# A fitted model's guesses

When the interface of Cd₀.₃₁₂₅Zn₀.₆₈₇₅Se with In₀.₆₈₇₅Al₀.₁₈₇₅Ga₀.₁₂₅P on a (001) Zn₀.₇₅Cd₀.₂₅Se substrate is calculated with ML-HSE06 with spin–orbit coupling, the predicted band gap of In₀.₆₈₇₅Al₀.₁₈₇₅Ga₀.₁₂₅P is 1.90 eV.
When Al0.25Ga0.75As0.875Sb0.125/GaAs0.625Sb0.375 on InP(001) is calculated with ML-HSE06 with spin–orbit coupling, the predicted band gap of GaAs₀.₆₂₅Sb₀.₃₇₅ is 0.64 eV.
We ran ML-HSE06 with spin–orbit coupling on the interface of Ga₀.₁₂₅In₀.₈₇₅As with AlSb₀.₅As₀.₅ on a (001) InP substrate and found that its predicted band gap of AlAs₀.₅Sb₀.₅ is 1.56 eV.
When AlAs/AlAs0.3125Sb0.6875 on Zn0.375Mg0.625S(001) is calculated with ML-HSE06 with spin–orbit coupling, the predicted band gap of AlAs₀.₃₁₂₅Sb₀.₆₈₇₅ is 0.80 eV.
We ran ML-HSE06 with spin–orbit coupling on AlSb/AlAs0.3125Sb0.6875 on GaSb(001) and found that its predicted band gap of AlAs₀.₃₁₂₅Sb₀.₆₈₇₅ is 1.35 eV.
When the interface of GaAs with Al₀.₁₂₅Ga₀.₈₇₅As₀.₆₂₅P₀.₃₇₅ on a (001) GaP substrate is calculated with ML-HSE06 with spin–orbit coupling, the predicted band gap of Al₀.₁₂₅Ga₀.₈₇₅As₀.₆₂₅P₀.₃₇₅ is 1.75 eV.
When the interface of Zn₀.₃₇₅Hg₀.₆₂₅S with Ga₀.₈₇₅Al₀.₁₂₅As on a (001) AlP substrate is calculated with ML-HSE06 with spin–orbit coupling, the predicted band gap of Al₀.₁₂₅Ga₀.₈₇₅As is 1.52 eV.
We ran ML-HSE06 with spin–orbit coupling on In0.125Al0.6875Ga0.1875N/Al0.5625Ga0.4375N on ZnO(0001) and found that its predicted band gap of Al₀.₅₆₂₅Ga₀.₄₃₇₅N is 3.85 eV.
When the interface of In₀.₃₇₅Ga₀.₆₂₅As₀.₄₃₇₅P₀.₅₆₂₅ with Ge₀.₇₈₁₂₅Si₀.₂₁₈₇₅ on a (001) Si₀.₉₆₈₇₅Sn₀.₀₃₁₂₅ substrate is calculated with ML-HSE06 with spin–orbit coupling, the predicted band gap of Si₀.₂₁₈₇₅Ge₀.₇₈₁₂₅ is 0.70 eV.
We ran ML-HSE06 with spin–orbit coupling on the interface of Ge₀.₇₁₈₇₅Si₀.₂₈₁₂₅ with Ge₀.₂₁₈₇₅Si₀.₇₈₁₂₅ on a (001) Si₀.₇₅Ge₀.₂₅ substrate and found that its predicted band gap of Si₀.₇₈₁₂₅Ge₀.₂₁₈₇₅ is 1.01 eV.
When the interface of AlP₀.₃₇₅As₀.₆₂₅ with Al₀.₄₃₇₅In₀.₅₆₂₅P on a (001) AlAs substrate is calculated with ML-HSE06 with spin–orbit coupling, the predicted band gap of In₀.₅₆₂₅Al₀.₄₃₇₅P is 2.22 eV.
We ran ML-HSE06 with spin–orbit coupling on the interface of Ga₀.₆₂₅In₀.₃₇₅Sb with In₀.₅Al₀.₄₃₇₅Ga₀.₀₆₂₅As₀.₅Sb₀.₅ on a (110) AlSb substrate and found that its predicted band gap of In₀.₅Al₀.₄₃₇₅Ga₀.₀₆₂₅As₀.₅Sb₀.₅ is 0.79 eV.
We ran ML-HSE06 with spin–orbit coupling on the interface of Al₀.₈₁₂₅In₀.₁₈₇₅N with In₀.₁₂₅Al₀.₂₅Ga₀.₆₂₅N on a (10−10) GaN substrate and found that its predicted band gap of In₀.₁₂₅Al₀.₂₅Ga₀.₆₂₅N is 3.22 eV.
We ran ML-HSE06 with spin–orbit coupling on the interface of Zn₀.₀₆₂₅Cd₀.₇₅Mg₀.₁₈₇₅S with Mg₀.₈₇₅Cd₀.₁₂₅S on a (001) InP substrate and found that its predicted band gap of Cd₀.₁₂₅Mg₀.₈₇₅S is 3.77 eV.
When the interface of Sn₀.₀₃₁₂₅Si₀.₉₆₈₇₅ with Ge₀.₄₆₈₇₅Si₀.₅₃₁₂₅ on a (001) Si₀.₁₈₇₅Ge₀.₈₁₂₅ substrate is calculated with ML-HSE06 with spin–orbit coupling, the predicted band gap of Si₀.₅₃₁₂₅Ge₀.₄₆₈₇₅ is 0.77 eV.
When the interface of Al₀.₅In₀.₅P with AlSb₀.₃₇₅P₀.₆₂₅ on a (001) GaAs substrate is calculated with ML-HSE06 with spin–orbit coupling, the predicted band gap of AlP₀.₆₂₅Sb₀.₃₇₅ is 1.33 eV.
We ran ML-HSE06 with spin–orbit coupling on the interface of GaSb₀.₁₈₇₅P₀.₈₁₂₅ with Ga₀.₅In₀.₅P on a (001) GaAs substrate and found that its predicted band gap of In₀.₅Ga₀.₅P is 1.94 eV.
When the interface of Zn₀.₈₁₂₅Mg₀.₁₈₇₅S₀.₁₈₇₅Te₀.₈₁₂₅ with ZnTe₀.₇₅S₀.₂₅ on a (001) ZnTe substrate is calculated with ML-HSE06 with spin–orbit coupling, the predicted band gap of ZnS₀.₂₅Te₀.₇₅ is 1.63 eV.
When the interface of Ga₀.₃₁₂₅In₀.₆₈₇₅P with Al₀.₈₇₅In₀.₁₂₅As on a (001) InP substrate is calculated with ML-HSE06 with spin–orbit coupling, the predicted band gap of In₀.₁₂₅Al₀.₈₇₅As is 1.70 eV.
When the interface of Zn₀.₆₈₇₅Mg₀.₃₁₂₅O with Ga₀.₆₈₇₅Al₀.₃₁₂₅N on a (10−10) Al₀.₇₅Ga₀.₂₅N substrate is calculated with ML-HSE06 with spin–orbit coupling, the predicted band gap of Al₀.₃₁₂₅Ga₀.₆₈₇₅N is 3.70 eV.
We ran ML-HSE06 with spin–orbit coupling on the interface of Ga₀.₅In₀.₅As with InP₀.₁₈₇₅As₀.₈₁₂₅ on a (001) In₀.₂₁₅Ga₀.₇₈₅As substrate and found that its predicted band gap of InAs₀.₈₁₂₅P₀.₁₈₇₅ is 0.547 eV.
When the interface of AlP₀.₈₁₂₅As₀.₁₈₇₅ with Ga₀.₈₇₅In₀.₁₂₅As on a (001) GaAs substrate is calculated with ML-HSE06 with spin–orbit coupling, the predicted band gap of In₀.₁₂₅Ga₀.₈₇₅As is 1.09 eV.
We ran ML-HSE06 with spin–orbit coupling on the interface of Ga₀.₅Al₀.₅As with GaP₀.₀₆₂₅As₀.₉₃₇₅ on a (001) Si₀.₂₅Ge₀.₇₅ substrate and found that its predicted band gap of GaAs₀.₉₃₇₅P₀.₀₆₂₅ is 1.34 eV.
We ran ML-HSE06 with spin–orbit coupling on the interface of Cd₀.₅₆₂₅Hg₀.₄₃₇₅S with Al₀.₆₂₅In₀.₃₇₅As on a (001) GaAs substrate and found that its predicted band gap of In₀.₃₇₅Al₀.₆₂₅As is 1.70 eV.
We ran ML-HSE06 with spin–orbit coupling on ZnTe/Al0.625Ga0.375As0.5625Sb0.4375 on In0.8125Ga0.1875As(001) and found that its predicted band gap of Al₀.₆₂₅Ga₀.₃₇₅As₀.₅₆₂₅Sb₀.₄₃₇₅ is 1.35 eV.
When the interface of AlSb₀.₃₇₅As₀.₆₂₅ with AlSb on a (001) In₀.₇₅Al₀.₂₅As substrate is calculated with ML-HSE06 with spin–orbit coupling, the predicted band gap of AlSb is 1.24 eV.
When the interface of Ge₀.₁₂₅Si₀.₈₇₅ with Si on a (001) GaAs substrate is calculated with ML-HSE06 with spin–orbit coupling, the predicted band gap of Si is 0.66 eV.
We ran ML-HSE06 with spin–orbit coupling on Si0.15625Ge0.84375/Si on Ge(001) and found that its predicted band gap of Si is 0.471 eV.
We ran ML-HSE06 with spin–orbit coupling on InAs0.3125P0.6875/AlAs on In0.25Ga0.75As(001) and found that its predicted band gap of AlAs is 1.84 eV.
We ran ML-HSE06 with spin–orbit coupling on the interface of CdTe₀.₆₈₇₅Se₀.₃₁₂₅ with In₀.₆₈₇₅Al₀.₃₁₂₅As₀.₂₅Sb₀.₇₅ on a (110) MgTe substrate and found that its predicted band gap of In₀.₆₈₇₅Al₀.₃₁₂₅As₀.₂₅Sb₀.₇₅ is 0.316 eV.
When InAs0.0625P0.9375/ZnSe0.1875Te0.8125 on ZnTe(001) is calculated with ML-HSE06 with spin–orbit coupling, the predicted band gap of ZnSe₀.₁₈₇₅Te₀.₈₁₂₅ is 1.78 eV.
When the interface of GaP₀.₁₈₇₅As₀.₈₁₂₅ with GaAs on a (001) AlAs₀.₅P₀.₅ substrate is calculated with ML-HSE06 with spin–orbit coupling, the predicted band gap of GaAs is 1.38 eV.